Surrogate-model predictions

Formula	Symmetry	System	Functional	Remark	Result
cubic diamond (C)	-	nearest-neighbor Cr_i–v_C pair	surrogate HSE06	-	binding energy (neutral defects, energy cost of separating the pair) 9.45 eV
wurtzite GaN	P6_3mc	nearest-neighbor Ni_i–Fe_Ga pair	ML-predicted HSE06	-	binding energy (neutral defects, energy cost of separating the pair) 0.52 eV
α-quartz SiO2	P3221	Ba on Si's site next to interstitial K	estimated HSE06	-	binding energy (Ba_Si^- + K_i^+ ⇌ (Ba_Si–K_i)^0, energy cost of separating the pair) 2.03 eV
beta-Ga2O3	C2/m	nearest-neighbor Co_i–N_O pair	ML-HSE06	shallow levels aren't counted	(4+/3+) CTL above the VBM 0.51 eV
monoclinic HfO2	-	nearest-neighbor N_O–Cu_Hf pair	ML-estimated HSE06	shallow levels aren't counted	(3-/4-) CTL above the VBM 3.69 eV
quartz-type GeO2	-	nearest-neighbor Si_O–Se_O pair	surrogate HSE06	shallow levels aren't counted	(4+/2+) CTL below the CBM 4.24 eV
fcc Al	-	v_Al-mediated Ca_Al diffusion	surrogate r²SCAN	-	migration barrier 1.14 eV
cubic Y2O3	-	nearest-neighbor W_Y–In_Y pair	ML-predicted HSE06	-	binding energy (In_Y^2- + W_Y^- ⇌ (In_Y–W_Y)^3-, energy cost of separating the pair) 0.26 eV
zinc-blende ZnSe	F-43m	C on Zn's site next to interstitial Cl	estimated HSE06	-	binding energy (neutral defects, energy cost of separating the pair) 1.46 eV
monoclinic ZrO2	P21/c	In on Zr's site next to Sr on Zr's site	ML-predicted HSE06	shallow levels aren't counted	acceptor ionization energy (0/-) 0.74 eV
diamond-cubic Ge	-	nearest-neighbor Mg_Ge–Ga_Ge pair	estimated HSE06	-	binding energy (Ga_Ge^- + Mg_Ge^2- + h⁺ ⇌ (Ga_Ge–Mg_Ge)^2-, energy cost of separating the pair) -0.35 eV
diamond cubic Si	Fd-3m	nearest-neighbor N_i–Ga_Si pair	ML-estimated HSE06	-	binding energy (E_F at midgap, energy cost of separating the pair) 0.86 eV
θ-Al2O3	-	interstitial F diffusion, q = +1	surrogate HSE06	-	migration barrier 1.9 eV
anatase TiO2	-	interstitial Ru diffusion, q = +3	estimated HSE06	-	migration barrier 1.48 eV
zinc blende GaSb	-	interstitial Co diffusion, q = +1	surrogate r²SCAN	-	migration barrier 0.45 eV
cuprite Cu2O	-	interstitial Mo diffusion, q = 0	estimated r²SCAN	-	migration barrier 0.81 eV
4H-SiC	-	v_Si-mediated Zn_Si diffusion, q = -2	estimated r²SCAN	-	migration barrier 3.6 eV
garnet Al5Y3O12	-	v_O-mediated Te_O diffusion, q = +2	ML-estimated r²SCAN	-	migration barrier 2.58 eV
zinc-blende GaAs	F-43m	Sn on Ga's site next to interstitial Cl	estimated HSE06	-	binding energy (E_F at midgap, energy cost of separating the pair) 0.36 eV
molybdenite (MoS2)	P6_3/mmc	interstitial vanadium atom next to a substitutional Cl impurity at the S site	ML-estimated HSE06	shallow levels aren't counted	(2+/+) CTL above the VBM 0.57 eV
HfZrO4	Pc	C on O's site next to interstitial N, an ordered alloy	ML-estimated HSE06	-	binding energy (C_O^0 + N_i^- ⇌ (C_O–N_i)^-, energy cost of separating the pair) 1.83 eV
rutile SnO2	-	nearest-neighbor Si_Sn–Ca_Sn pair	estimated HSE06	-	binding energy (Ca_Sn^+ + Si_Sn^+ ⇌ (Ca_Sn–Si_Sn)^2+, energy cost of separating the pair) 0.96 eV
YF3	Pnma	Au migration by the interstitial mechanism, orthorhombic, charge +2	estimated HSE06	-	migration barrier 1.65 eV
CuAu-I ordered In0.5Ga0.5As	P-4m2	nearest-neighbor Y_Ga–Mg_In pair, atomically ordered alloy	ML-predicted HSE06	-	binding energy (Mg_In^- + Y_Ga^0 ⇌ (Mg_In–Y_Ga)^-, energy cost of separating the pair) 0.01 eV